Machine-learning estimates, not calculations

[ML-estimated HSE] bixbyite In2O3 (Ia-3), I-Li pair (I_O–Li_i) (remark: shallow levels aren't counted): (+4/+2) level relative to the valence band maximum = 0.29 eV
[ML-predicted HSE] α-Ge, N substitutional adjacent to vanadium in an interstitial position (remark: shallow levels aren't counted): (+1/0) level relative to the valence band maximum = 0.25 eV
[surrogate HSE] diamond cubic Si, Au-Ni pair (Au_Si–Ni_i): Eb (positive if bound) for Au_Si^{•} + Ni_i^{×} -> (Au_Si-Ni_i)^{•} = 0.64 eV
[surrogate HSE] zinc blende SiGe, P-K pair (P_Si–K_i), atomically ordered alloy (remark: shallow levels aren't counted): (+2/0) level relative to the valence band maximum = 0.84 eV
[ML-estimated HSE] wurtzite GaN (P6_3mc), substitutional In on the Ga site adjacent to vanadium in an interstitial position (remark: shallow levels aren't counted): (+2/+1) level relative to the valence band maximum = 2.09 eV
[ML-HSE] zincblende ZnS (F-43m), B replacing Zn adjacent to H at an interstitial site: Eb (positive if bound) for Fermi level at the conduction band minimum = 1.2 eV
[estimated HSE] HfO2 (Pca2_1), Al-Be pair (Al_Hf–Be_Hf): Eb (positive if bound) for Al_Hf^{×} + Be_Hf^{•} -> (Al_Hf-Be_Hf)^{•} = 1.37 eV
[ML-predicted HSE] baddeleyite (ZrO2), In-Fe pair (In_Zr–Fe_i): Eb (positive if bound) for neutral defects = 3.59 eV